Machine-learning estimates for possibly hypothetical materials

According to ML-r2SCAN meta-GGA, Pd4Y2La [I4/m] has a plasmonic quality −ε1/ε2 at 633 nm of 0.06. According to ML-r2SCAN meta-GGA, Ga10FeCo8Ni2Rh [I-4] has a plasmonic quality −ε1/ε2 at 633 nm of 0.10. At the ML-r2SCAN meta-GGA level, InVSc2N [P2_1/c] shows a plasmonic quality −ε1/ε2 at 633 nm of 0.01. According to ML-r2SCAN meta-GGA, GaIr5Ta4 [P4_332] has a plasmonic quality −ε1/ε2 at 633 nm of 0.00. At the ML-r2SCAN meta-GGA level, Pd6OAl [P4/mmm] shows a plasmonic quality −ε1/ε2 at 633 nm of 0.20. At the ML-r2SCAN meta-GGA level, Sc5Rh2Cu4 [P2/m] shows a plasmonic quality −ε1/ε2 at 633 nm of 0.24. At the ML-r2SCAN meta-GGA level, Ca3Cu4Si2 [C2/m] shows a plasmonic quality −ε1/ε2 at 633 nm of 0.42. At the ML-r2SCAN meta-GGA level, Zn2Rh2Sr [I4/mmm] shows a plasmonic quality −ε1/ε2 at 633 nm of 0.18.